Estimated by a model fitted to DFT

3C-SiC, Cd_Si-V_Si pair [+2]
functional: ML-estimated r2SCAN
migration barrier: 4.9 eV

ZnSe in F-43m, Se-site As with an adjacent Se vacancy with charge +1, zinc-blende
functional: ML-estimated r2SCAN
migration barrier: 1.62 eV

BN, vacancy-assisted Se on N sites (with V_N) carrying total charge -2, hexagonal
functional: ML-HSE06
migration barrier: 5.9 eV

ZrSiO4 in I41/amd, Br migration by the interstitial mechanism, zircon-type, charge +1
functional: ML-predicted HSE06
rate-limiting migration barrier: 0.29 eV

ZrO2 in P21/c, migration of interstitial titanium, monoclinic, charge +3
functional: ML-predicted HSE06
migration energy: 2.4 eV

GaP in F-43m, migration of interstitial Mo, zinc-blende, charge +2
functional: surrogate r2SCAN
kinetic barrier to long-range diffusion: 1.35 eV

HfO2 in P21/c, Fe atom at an interstitial site in the 0 charge state, monoclinic
functional: ML-r2SCAN
migration barrier: 2.34 eV

Al2O3 in C2/m, vacancy-mediated Nb diffusion, θ-phase, on Al's site, paired with a vacancy of Al, charge -1
functional: ML-estimated HSE06
energy barrier for diffusion (excluding formation): 2.82 eV

CaF2 in Fm-3m, S_F-V_F pair, q = -2, fluorite-type
functional: surrogate r2SCAN
migration energy: 2.98 eV